Machine-learning estimates, not calculations

Compound  Method  Remark  Result
P63/mcm Ta5N6(0001) on Pmmn Ag3Sn(100)  surrogate r2SCAN+rVV10  -  separation work 2.17 J/m^2
MoO<sub>3</sub>(100)/SrF<sub>2</sub>(111)  surrogate r2SCAN+rVV10  -  separation work 0.25 J/m^2
Co<sub>2</sub>MnSi(111)/TaSe<sub>3</sub>(10-1)  surrogate r2SCAN+rVV10  -  separation work 1.77 J/m^2
Ta(110)/TaC(001) interface  surrogate r2SCAN+rVV10  this method has passed no lab check, and failed one on pairs that react  ideal work of separation (W<sub>sep</sub>) 3.95 J/m^2